All values below are estimates from a machine-learned model of what the named method would give, not calculations or measurements. Some random noise has been added.

With exchange and correlation described by surrogate r2SCAN, the interfacial segregation energy (energy at the preferred interface site, taking the semiconductor interior as zero) for the Ru interstitial at the interface between AuCu and Si(001) (remark: an idealized interface) is -1.2 eV.
Next is Os(0001)/C-ended tungsten carbide-type WC(0001) with O at an areal density of 12.5 nm^-2 between film and substrate (remark: this method has passed no lab check, and failed one on pairs that react), where surrogate r2SCAN+rVV10 puts the relaxed work of separation at 0.8 J/m2.
Surrogate HSE06 predicts the pair binding strength (energy by which the neutral pair lies below its separate neutral constituents) for the nearest-neighbour configuration of interstitial Ni and a substitutional Mg atom in Si to be 1.9 eV.
With surrogate r2SCAN, the dopant segregation energy for Zn occupying one Ge site at the Nb3Ge/Ge(110) interface (remark: an idealized interface) is about -0.9 eV.
For NiAl(110) on rock salt-type TaN(110) with 8.6e14 atoms/cm² of Cl between them (remark: not checked against measurements), the relaxed film-substrate work of separation expected from surrogate r2SCAN is 0.36 J/m2.
The surrogate r2SCAN result for the segregation energy (dopant energy at the best interface site minus that inside the semiconductor) of one B atom in an interstitial position at the Si(110) face beneath a layer of TiAl (remark: an idealized interface) is -3.8 eV.
Method: surrogate r2SCAN; property: segregation energy (best interface site versus semiconductor bulk, negative values favour pile-up); structure: the Fe interstitial sitting between the ErSi film and the Ge(001) surface (remark: an idealized interface); value: -2.58 eV.
